Estimates, from a fitted model

Columns: ML-estimated Young's modulus [GPa]; ML-estimated shear modulus [GPa]
Fe2Mo3O12 (P21/c), 62, 25
Ta0.1V0.9C, 464, 210
Zr5Si2C3, 284, 120
Al0.1Tl0.9, 16.2, 5.9
Ba0.92Ni4Sb5.85Sn6.15, 113, 45
CdAl2Ge2, 73, 29
Ce2Pt7, 158, 59
Co7Ni, 215, 80
Pd0.5Ti0.5O2, 219, 80
Hf0.92Sn0.08GeO4, 251, 90
TaAlN2, 507, 220
Ag2Te0.95Se0.05, 36.3, 14
AlMo2N, 281, 110
LiSiNi2, 166, 64
Si4La3Fe4, 130, 49
Ca6Pr3Zn5Se2N9, 137, 55